This document contains no calculations or measurements, only machine-learned estimates of what each named method would give. Some random noise has been added.

Checked the ML-estimated HSE06 neutral-state binding energy for the nearest-neighbour pair of In occupying one Zn site and the Ni_Zn substitutional defect in wurtzite ZnO and got 0.9 eV.
Result for Cu(111) on pseudobrookite-type Ta3N5(011) with 1.2e15 H atoms per square centimetre between them (remark: not checked against measurements), ML-estimated r2SCAN level, relaxed interfacial work of separation: 0.72 J/m².
The interfacial dopant segregation energy for one Zr atom in an interstitial position at the interface of Zr2Si on SiGe(001) (remark: an idealized interface), according to ML-estimated r2SCAN, is -2.7 eV.
Estimated relaxed interfacial work of separation for AgMg(110) on rhombohedral MoB2-type MoB2(10-14) with H impurities at 8.6e14 cm⁻² trapped beneath the film (remark: this method has passed no lab check, and failed one on pairs that react) (ML-estimated r2SCAN+rVV10): about 1.41 J/m².
The ML-estimated HSE06 data give the pairing energy (isolated neutral defects minus neutral pair, positive if bound) for the 1NN complex of the N interstitial with F at a site normally held by N in GaN (P63mc) as 3.9 eV.
Modelling an empty Sr lattice site and the Co_Sr substitutional defect side by side in tetragonal SrTiO3 with ML-estimated HSE06, one finds that the binding energy (neutral pair relative to its separate neutral parts, positive if bound) is 2.33 eV.
The ML-estimated HSE06 neutral binding energy (referenced to the two isolated neutral defects, positive if pairing is favoured) for the C_Si substitutional defect in the first coordination shell of a single Te atom replacing Si in silicon is about 0.65 eV.
In the case of Rh(001) on PtCoO2(01-12) (delafossite structure) with B at a dose of 1.0e15 cm^-2 where the two meet (remark: not checked against measurements), the relaxed adhesion energy (work per area to split the interface, minimized over which surface keeps the impurity) from ML-estimated r2SCAN is 2.24 J/m².
Evaluating the dopant segregation energy (best interface site relative to the semiconductor interior, negative if the interface is preferred) for the Ti2Cu3/Si(001) interface with a single Se atom replacing Si (remark: an idealized interface) with ML-estimated r2SCAN gives -2.62 eV.
Checked the ML-estimated r2SCAN bulk-to-interface segregation energy for a single Cl interstitial where Ti2N meets SiGe(001) (remark: an idealized interface) and got about -2.5 eV.
